Crystal & Space group & Case & Theory & Filled surface-state level above E_v [eV] \\
\hline
CaTa₂O₆ & No. 60 & (110)-oriented surface & ML-r2SCAN & 0.433 \\
NaAgCl₄ & No. 140 & (112)-oriented surface & ML-r2SCAN & 0.177 \\
NaYbF₄ & No. 1 & (11̄1)-oriented surface & ML-r2SCAN & 0.196 \\
CdFeSi₄ & No. 15 & (010)-oriented surface & ML-r2SCAN & 0.194 \\
FeVO₄ & No. 63 & (010)-oriented surface & ML-r²SCAN+U & 0.232 \\
Rb4Pa3UO12 & Im-3m & (111) surface & ML-r2SCAN & 0.241 \\
GaMoO₄ & No. 65 & (311)-oriented surface & ML-r²SCAN+U & 0.461 \\
CuC₄N₆ & No. 58 & (110)-oriented surface & ML-r2SCAN & 0.193 \\
Na2S2O7 & P-1 & (010) surface & ML-r2SCAN & 0.292 \\
Fe₈(AsO₄)(PO₄)₇ & No. 1 & (11̄1)-oriented surface & ML-r²SCAN+U & 0.467 \\
SrB₂C₂ & No. 140 & (103)-oriented surface & ML-r2SCAN & 0.167 \\
RaMoO4 & I41/a & (110) surface & ML-r2SCAN & 0.536 \\
Sr2CaWO6 & Pmmn & (001) surface & ML-r2SCAN & 0.418 \\
Ga₃RhF₁₂ & No. 166 & (011̄2)-oriented surface & ML-r2SCAN & 0.64 \\
Tl3Y3HfS8 & R-3m & (10-17) surface & ML-r²SCAN+rVV10 & 0.194 \\
Cd₂GeAs₄ & No. 62 & (210)-oriented surface & ML-r²SCAN+rVV10 & 0.151 \\